Rough figures, taken from calculations and perturbed at random.

The upper bound on the migration barrier (in all three dimensions) obtained with approximate r2SCAN meta-GGA for Cu interstitial migration in zircon-type hafnium silicate (charge state +2, unpaired electrons: 1) is about 2.6 eV.
With exchange and correlation described by approximate r2SCAN meta-GGA, the upper bound on the migration barrier (in all three dimensions) for Ta migration by the interstitial mechanism in ZrSiO4 (I41/amd, zircon-type, charge +5) is 2.6 eV.
For V_Hf-mediated La_Hf diffusion in monoclinic hafnium oxide (charge state -5), the upper bound on the migration barrier (within the (1 0 0) plane) expected from approximate r2SCAN meta-GGA is 3.77 eV.
Question: For V_Ti-mediated In_Ti diffusion in C54 titanium disilicide, what is the upper bound on the migration barrier (in all three dimensions) in approximate r2SCAN meta-GGA? Answer: about 3.86 eV.
Within the approximate r2SCAN meta-GGA approximation, the upper bound on the migration barrier (in all three dimensions) for Mo interstitial migration in zircon-type ZrSiO₄ (charge state +2, unpaired electrons: 2) takes the value about 3.54 eV.
The short answer is that the approximate r2SCAN meta-GGA upper bound on the migration barrier (in all three dimensions) for Pt interstitial migration in orthorhombic yttrium fluoride (charge state 0) is 1.6 eV.
The entry for V_O-mediated S_O diffusion in α-quartz germanium dioxide (charge state 0) (remark: The program warned of excitonic_instability at the lowest form or on the highest hop, so an electronic state may not be the lowest; At the highest saddle the closed shell isn't the lowest electronic state) records the approximate r2SCAN meta-GGA upper bound on the migration barrier (in all three dimensions) as 4.1 eV.
[approximate r2SCAN meta-GGA] The upper bound on the migration barrier (in all three dimensions) for Au interstitial migration in rhombohedral yttrium oxyfluoride (charge state -1) (remark: In r2SCAN a form with the displaced host atom further from the guest, or the host further rearranged, lies up to 0.4 eV below the lowest compact form) is about 2.19 eV.
Result for Cl interstitial migration in tetragonal zirconia (charge state +1) (remark: r2SCAN's barrier changed by -1.27 eV from the smaller supercell to the larger, so it may not be converged in the cell's size; With this defect the whole of the smaller supercell can distort from the tetragonal structure, and fall in r2SCAN by 1.2 eV), approximate r2SCAN meta-GGA level, upper bound on the migration barrier (in all three dimensions): 1.71 eV.
The approximate r2SCAN meta-GGA value of the upper bound on the migration barrier (in all three dimensions) for Ca interstitial migration in polar orthorhombic hafnium oxide (charge state +2) (remark: r2SCAN's barrier changed by +0.47 eV from the smaller supercell to the larger, so it may not be converged in the cell's size) is about 3.0 eV.
Within approximate r2SCAN meta-GGA, the upper bound on the migration barrier (in all three dimensions) for Ta interstitial migration in monoclinic zirconia (charge state +2, unpaired electrons: 1) comes to about 2.96 eV.
Within the approximate r2SCAN meta-GGA approximation, the upper bound on the migration barrier (within the (0 0 1) plane) for F interstitial migration in β-gallium oxide (charge state -1) takes the value 1.55 eV.
In this work, the upper bound on the migration barrier (in all three dimensions) for C interstitial migration in rutile tin dioxide (charge state +4) at the approximate r2SCAN meta-GGA level is 2.04 eV.
Approximate r2SCAN meta-GGA upper bound on the migration barrier (in all three dimensions) for Ga interstitial migration in AlN (aluminum nitride) (charge state +3): 1.69 eV.
Approximate r2SCAN meta-GGA upper bound on the migration barrier (in all three dimensions) for Ge migration by the interstitial mechanism in GaN (P63mc, wurtzite, charge +4) (remark: In r2SCAN a form with the displaced host atom further from the guest, or the host further rearranged, lies up to 0.5 eV below the lowest compact form): about 2.26 eV.
